Within ML-r²SCAN+rVV10, rhombohedral Ba3MgUS6 (11-20) in R-3c, no. 167 is found to have an ionization potential of 2.89 eV. cubic Pr2SnRuO7 (100) in Fd-3m, no. 227 was studied in ML-r2SCAN meta-GGA (remark: 4f levels left out), where its ionization potential equals 3.39 eV. Within ML-r2SCAN meta-GGA, the (001) surface of BiGaTe in Pnma is found to have an ionization potential of 5.12 eV. cubic Th3ZrO8 (221) in Pm-3m, no. 221 was studied in ML-r2SCAN meta-GGA, where its ionization potential equals 6.14 eV. orthorhombic ZrSnTe4 (001) in Cmc21, no. 36 was studied in ML-r²SCAN+rVV10, where its ionization potential equals 4.89 eV. monoclinic CsCr2Re2F15 (100) in C2/c, no. 15 was studied in ML-r²SCAN+U, where its ionization potential equals 5.80 eV. Within ML-r2SCAN meta-GGA, cubic Cu4(SeO4)Te (100) in P213, no. 198 is found to have an ionization potential of 5.45 eV. The (100) surface of SnONH in C2/m was studied in ML-r²SCAN+rVV10, where its ionization potential equals 5.51 eV. Within ML-r2SCAN meta-GGA, hexagonal LaGa7Sb8 (21-30) in P63mc, no. 186 is found to have an ionization potential of 4.54 eV. Within ML-r2SCAN meta-GGA, monoclinic Ba10P2S7 (31-5) in C2/m, no. 12 is found to have an ionization potential of 3.01 eV. tetragonal Sm2Ti2O5S2 (301) in I4/mmm, no. 139 was studied in ML-r2SCAN meta-GGA (remark: 4f levels left out), where its ionization potential equals 5.77 eV. Within ML-r2SCAN meta-GGA, cubic Nd2S2O7 (110) in Fd-3m, no. 227 (remark: 4f levels left out) is found to have an ionization potential of 5.17 eV. Within ML-r2SCAN meta-GGA, the (11-20) surface of Rb2KGdHF5 in P3m1 is found to have an ionization potential of 4.69 eV. Within ML-r2SCAN meta-GGA, cubic Cu2SiO4 (100) in Fd-3m, no. 227 is found to have an ionization potential of 6.47 eV. Within ML-r2SCAN meta-GGA, the (021) facet of orthorhombic calcium pyroniobate (Ca2Nb2O7) in Cmcm, no. 63 is found to have an ionization potential of 6.44 eV. Within ML-r²SCAN+rVV10, orthorhombic LiLuHgTe3 (010) in Cmcm, no. 63 is found to have an ionization potential of 4.82 eV. Within ML-r²SCAN+rVV10, the (01-1) surface of C8H12F6N4O6S2Zn in P-1 is found to have an ionization potential of 6.64 eV. The (10-12) facet of trigonal magnesium antimonate (MgSb2O6) in P-31m, no. 162 was studied in ML-r2SCAN meta-GGA, where its ionization potential equals 7.40 eV. Within ML-r²SCAN+rVV10, orthorhombic SnBiSe (001) in Pnna, no. 52 is found to have an ionization potential of 5.19 eV. Within ML-r2SCAN meta-GGA, triclinic Sr2ScNbO6 (011) in P-1, no. 2 is found to have an ionization potential of 4.67 eV. Within ML-r2SCAN meta-GGA, orthorhombic BaMg2WN4 (111) in Pmn21, no. 31 is found to have an ionization potential of 3.06 eV. Within ML-r2SCAN meta-GGA, triclinic Li4SeO5 (010) in P-1, no. 2 is found to have an ionization potential of 6.07 eV. triclinic Ba3Al3N5 (10-1) in P-1, no. 2 was studied in ML-r²SCAN+rVV10, where its ionization potential equals 1.82 eV. Within ML-r2SCAN meta-GGA, the (0001) surface of K2Sr7Te8 in P-3m1 is found to have an ionization potential of 2.24 eV.